Please note that all values here are machine-learned estimates of the indicated method's results, not actual calculations or measurements. Some random noise has been added.

The surrogate HSE06 value of the total vacancy-dopant binding energy for a vacancy with one C and three In on neighbouring lattice sites in Si (remark: all defects neutral) is 4.9 eV.
Density functional theory with surrogate r2SCAN puts the relaxed work of adhesion for the Rh(111)/LiF(001) (rock salt structure) interface with O at an areal density of 8.1 nm^-2 (remark: not checked against measurements) at 0.0 J/m².
This section concerns the YSi (CrB type)/Ge(110) heterointerface hosting substitutional Se on the Ge site (remark: an idealized interface), whose segregation energy (minimum dopant energy over interface sites minus its energy within the semiconductor) in surrogate r2SCAN is -3.22 eV.
The film-substrate work of separation (including relaxation, with the impurity remaining on the surface where it is more stable) for the Pb(001)/N-ended Ti3AlN(001) (antiperovskite structure) interface after the addition of B at a coverage of 1.55 ML (remark: not checked against measurements), according to surrogate r2SCAN, is 1.0 J/m².
Surrogate r2SCAN puts the interfacial segregation energy (energy at the preferred interface site, taking the semiconductor interior as zero) for the Ni interstitial at the plane of contact between CaGe and Si(001) (remark: an idealized interface) at -0.6 eV.
Surrogate HSE06 defect binding energy (pair and separate parts all uncharged, positive means bound) for Se at a site normally held by Si and Al substituting for Si in adjacent positions in the SiGe, ordered as zinc blende (the real alloy is random) lattice: 1.26 eV.
The defect binding energy (pair and separate parts all uncharged, positive means bound) for Cl at a site normally held by As and interstitial O on neighbouring sites in AlAs (F-43m), according to surrogate HSE06, is 3.14 eV.
The entry for an extra Mn atom between lattice sites located at the Si(001)/amorphous Al2Ti2O7 boundary (remark: an idealized interface; a learned potential made the glass) records the surrogate r2SCAN dopant segregation energy as about 0.1 eV.
The surrogate r2SCAN segregation energy per dopant atom for Ga at a site normally held by Si located at the Si(110)/Mo (bcc) boundary (remark: an idealized interface) is about -0.8 eV.
In the case of one Pd atom in an interstitial position sitting between the Ru film and the Si(111) surface (remark: an idealized interface), the interface segregation energy (lowest-energy interface site minus semiconductor bulk site) from surrogate r2SCAN is -1.80 eV.
